Estimates for ideal, clean interfaces

trigonal La<sub>2</sub>O<sub>3</sub>(0001)/cubic OsSi(100) interface
functional: ML-estimated r2SCAN+rVV10
W<sub>sep</sub>: 1.95 J m⁻²

cubic TiN(100)/tetragonal AcOCl(001) interface
functional: ML-estimated r2SCAN+rVV10
remark: this method failed a lab check: work of separation
W<sub>sep</sub>: 0.46 J m⁻²

OsB<sub>2</sub>(110)/Zn(0001) interface
functional: ML-estimated r2SCAN+rVV10
remark: this method has passed no lab check, and failed one on pairs that react
W<sub>sep</sub>: 1.98 J m⁻²

cubic Sc<sub>3</sub>InN(110)/cubic PbSe(100) interface
functional: ML-estimated r2SCAN+rVV10
remark: this method failed a lab check: work of separation
W<sub>sep</sub>: 1.6 J m⁻²

cubic Ni(100)/orthorhombic CrB<sub>4</sub>(100) interface
functional: ML-estimated r2SCAN+rVV10
W<sub>sep</sub>: 5.08 J m⁻²

hexagonal TiB<sub>2</sub>(0001)/rhombohedral Pt<sub>3</sub>Te<sub>4</sub>(0001) interface
functional: ML-estimated r2SCAN+rVV10
W<sub>sep</sub>: 2.76 J m⁻²

cubic PdAs<sub>2</sub>(100)/cubic KCl(100) interface
functional: ML-estimated r2SCAN+rVV10
remark: this method failed a lab check: work of separation
W<sub>sep</sub>: 0.32 J m⁻²

tetragonal Hf<sub>3</sub>Te<sub>2</sub>(001)/cubic SrTiO<sub>3</sub>(100) interface
functional: ML-estimated r2SCAN+rVV10
remark: this method failed a lab check: work of separation
W<sub>sep</sub>: 0.43 J m⁻²